Estimates for ideal, clean interfaces

## P6/mmm YSi2(10-11) on Pna21 CdP2(100)
ML-predicted r²SCAN+rVV10 results
remark: this method failed a lab check: work of separation
work of separation: 1 J/m²

## body-centered cubic Nb(110) on hexagonal Dy(10-10)
ML-predicted r²SCAN+rVV10 results
work of separation: 2.8 J/m²

## cubic YZn(100) on cubic MgPd(100)
ML-predicted r²SCAN+rVV10 results
work of separation: 3.6 J/m²

## cubic LaSn3(110) on orthorhombic Ca2SnO4(101)
ML-predicted r²SCAN+rVV10 results
remark: this method failed a lab check: work of separation
work of separation: 1.3 J/m²

## orthorhombic SrZrO3(010) on cubic CaS(100)
ML-predicted r²SCAN+rVV10 results
work of separation: 1.7 J/m²

## F-43m NiMnSb(110) on C2/m CoGe(110)
ML-predicted r²SCAN+rVV10 results
work of separation: 2.7 J/m²

## C2/m AlNbO4(20-1) on Fm-3m MgO(100)
ML-predicted r²SCAN+rVV10 results
work of separation: 0.6 J/m²

## monoclinic Cu6Sn5(100) on orthorhombic ThS2(011)
ML-predicted r²SCAN+rVV10 results
remark: this method failed a lab check: work of separation
work of separation: 1.2 J/m²

## B35 CoSn(0001) on hexagonal LiO(0001)
ML-predicted r²SCAN+rVV10 results
remark: this method failed a lab check: work of separation
work of separation: 0.9 J/m²

## fcc Cu(100) on α-Ta(111)
ML-predicted r²SCAN+rVV10 results
work of separation: 3.7 J/m²

## body-centered cubic Nb(110) on rhombohedral perovskite LaCuO3(10-14)
ML-predicted r²SCAN+rVV10 results
work of separation: 5.8 J/m²

## Sb(0001) on top of lithium metasilicate-structured Li2SiO3(100)
ML-predicted r²SCAN+rVV10 results
remark: this method failed a lab check: a work of adhesion's change between two substrates
work of separation: 0.2 J/m²

## body-centered cubic Ra(100) on cubic ZrRh3(100)
ML-predicted r²SCAN+rVV10 results
work of separation: 2.3 J/m²

## Ce(001) on top of Ti-ended 312 MAX-structured Ti3AlC2(0001)
ML-predicted r²SCAN+rVV10 results
remark: this method has passed no lab check, and failed one on pairs that react
work of separation: 2.8 J/m²

## tetragonal Pt2Si(112) on hexagonal ScB2(11-20)
ML-predicted r²SCAN+rVV10 results
work of separation: 3.7 J/m²

## α-Ta(111) on hexagonal Mg(10-10)
ML-predicted r²SCAN+rVV10 results
work of separation: 2.6 J/m²

## Cu(111) on top of Fe2P-structured Pd2Si(11−21)
ML-predicted r²SCAN+rVV10 results
remark: this method has passed no lab check, and failed one on pairs that react
work of separation: 2.8 J/m²

## α-Ta(110) on cubic CoSi(110)
ML-predicted r²SCAN+rVV10 results
work of separation: 4.2 J/m²

## cubic antiperovskite K3AuO(100) on cubic LiBr(100)
ML-predicted r²SCAN+rVV10 results
work of separation: 0.3 J/m²

## rhombohedral perovskite LaCuO3(01-12) on hexagonal ZnO(11-20)
ML-predicted r²SCAN+rVV10 results
remark: this method failed a lab check: work of separation
work of separation: 2.5 J/m²

## cubic Laves phase LuIr2(100) on orthorhombic Ru2Si(001)
ML-predicted r²SCAN+rVV10 results
work of separation: 4.1 J/m²

## Fm-3m NaF(100) on P42/mnm SnO2(101)
ML-predicted r²SCAN+rVV10 results
work of separation: 0.6 J/m²

## hexagonal Re(0001) on D8m V5Si3(100)
ML-predicted r²SCAN+rVV10 results
work of separation: 5.1 J/m²

## Fm-3m Cs2PtCl6(111) on Fm-3m Tl2PtCl6(111)
ML-predicted r²SCAN+rVV10 results
work of separation: 0.3 J/m²

## cubic LaH2(110) on ilmenite-type CaSnO3(10-14)
ML-predicted r²SCAN+rVV10 results
remark: this method failed a lab check: work of separation
work of separation: 2.1 J/m²

## cubic Fe(110) on face-centered cubic Au(111)
ML-predicted r²SCAN+rVV10 results
work of separation: 3.3 J/m²

## orthorhombic Y3Ge5(001) on rhombohedral CuInO2(01-12)
ML-predicted r²SCAN+rVV10 results
remark: this method failed a lab check: work of separation
work of separation: 1.2 J/m²

## orthorhombic PtF4(100) on rhombohedral MoS2(0001)
ML-predicted r²SCAN+rVV10 results
work of separation: 0.5 J/m²

## tetragonal Ti2N(110) on rhombohedral KPrS2(0001)
ML-predicted r²SCAN+rVV10 results
remark: this method failed a lab check: work of separation
work of separation: 0.8 J/m²

## Fm-3m Yb(110) on F-43m CdTe(110)
ML-predicted r²SCAN+rVV10 results
remark: this method failed a lab check: work of separation
work of separation: 1.6 J/m²

## Be(0001) on top of calcite-structured MgCO3(10−14)
ML-predicted r²SCAN+rVV10 results
remark: this method failed a lab check: a work of adhesion's change between two substrates
work of separation: 0.4 J/m²

## ζ-Fe2N-type W2C(010) on hexagonal Co(10-11)
ML-predicted r²SCAN+rVV10 results
work of separation: 4.7 J/m²